Surrogate-model predictions

Compound & Symmetry & Case & Theory & Remark & Result \\
\hline
quartz (SiO2) & P3221 & Te on O's site next to interstitial Cu & ML-HSE06 & - & defect-pair binding energy for Te_O(+1) + Cu_i(+2) → Te_O–Cu_i(+3) -0.91 eV \\
Si3N4 & P63/m & interstitial S carrying total charge +2, β-phase & ML-estimated r2SCAN & - & migration barrier 0.66 eV \\
m-ZrO2 & - & Ta_Zr substitution next to Te in place of one O atom & ML-predicted HSE06 & - & binding energy (positive if they attract) (Ta_Zr(0) + Te_O(-1) → Ta_Zr–Te_O(-1)) 0.73 eV \\
polar orthorhombic HfO2 & - & Li occupying one Hf site in the first coordination shell of substitutional Ca on the Hf site & ML-predicted HSE06 & shallow levels aren't counted & transition level above valence band (-2/-3) 1.7 eV \\
Ge & Fd-3m & interstitial Si [+1], diamond-cubic & surrogate HSE06 & - & migration barrier 0.67 eV \\
3C-SiC & - & Ge atom occupying a Si site next to Sb at a Si site & estimated HSE06 & - & binding energy evaluated at the valence band's top -0.08 eV \\
HfZrO4 & Pc & first-neighbour pair formed by Cu substituting for Hf and the La_Hf substitutional defect, an ordered alloy & ML-HSE06 & - & binding energy with pair and constituents neutral 1.28 eV \\
wurtzite GaN & P63mc & nearest-neighbor pair of a manganese atom occupying a gallium site and a Mn_Ga substitution & ML-HSE06 & - & binding energy when E_F lies at the conduction band's bottom -0.23 eV \\
bixbyite In2O3 & - & F on O's site next to S on O's site & ML-HSE06 & - & association energy for F_O(+1) + S_O(+2) → F_O–S_O(+3) -0.45 eV \\
crystalline InGaZnO4, with Ga and Zn ordered in rows & - & 1NN complex of Al substituting for Ga with the Ti_Zn substitutional defect & surrogate HSE06 & - & binding energy (positive if they attract) (between neutral defects) 0.02 eV \\
β-Ga2O3 & - & C_O-Na_Ga complex & estimated HSE06 & - & binding energy (positive if they attract) (Fermi level at the conduction band's bottom) -1.26 eV \\
rutile TiO2 & P42/mnm & C_Ti-Zr_Ti complex & estimated HSE06 & - & binding energy in the neutral charge state 0.1 eV \\
cubic BN & - & Na on the B sublattice immediately neighbouring Mg occupying one B site & surrogate HSE06 & shallow levels aren't counted & thermodynamic charge transition level (-1/-2) from the valence band 2.42 eV \\
zinc-blende GaAs & - & Te_As substitutional defect immediately neighbouring interstitial Be & ML-estimated HSE06 & shallow levels aren't counted & +3/+1 level relative to the VBM 0.5 eV \\
wurtzite AlN & - & manganese atom occupying an aluminum site next to a Re_Al substitution & ML-HSE06 & - & fixed-charge binding energy (q = -2) 0 eV \\
rutile GeO2 & P42/mnm & O on Ge's site next to interstitial C & surrogate HSE06 & shallow levels aren't counted & E(0/-1) − E_VBM 3.41 eV \\
silicon & - & V_Si-Co_i pair & ML-predicted HSE06 & shallow levels aren't counted & transition level below conduction band (+1/0) 1.01 eV \\
α-Al2O3 & - & Mo at a site normally held by Al directly beside interstitial Cu & ML-predicted HSE06 & shallow levels aren't counted & ε(+4/+3) above the valence band maximum 1.87 eV \\
GaP & F-43m & vacancy-mediated tellurium diffusion, zinc-blende, on P's site, paired with a vacancy of P, charge 0 & ML-estimated r2SCAN & - & migration barrier 3.18 eV \\
C54 TiSi2 & - & Y_Si–V_Si pair & ML-predicted r2SCAN & - & diffusion barrier 1.86 eV \\
zinc-blende AlAs & F-43m & nearest-neighbor pair of a Ni_i interstitial and a Be atom occupying an Al site & ML-predicted HSE06 & shallow levels aren't counted & thermodynamic charge transition level (+1/0) from the valence band 0.65 eV \\
hafnon, HfSiO4 & - & Ti_Si substitutional defect and an interstitial N atom side by side & ML-estimated HSE06 & - & binding energy evaluated at the valence band's top 0.36 eV \\
fluorite CaF2 & - & arsenic atom occupying a calcium site paired with the calcium vacancy & surrogate HSE06 & - & association energy for As_Ca(-3) + v_Ca(-2) → As_Ca–v_Ca(-5) -1.45 eV \\
zinc-blende InP & - & Se on P's site next to interstitial Cu & surrogate HSE06 & - & Fermi-level-dependent binding energy at mid-gap -0.37 eV \\